Machine-learning estimates, not calculations

Formula & Symmetry & System & Functional & Remark & -1/-2 thermodynamic level below the CBM [eV] \\
\hline
monoclinic HfO2 & P21/c & Ca at a Hf site paired with substitutional Cu on the Hf sublattice & surrogate HSE06 & shallow levels aren't counted & 4.03 \\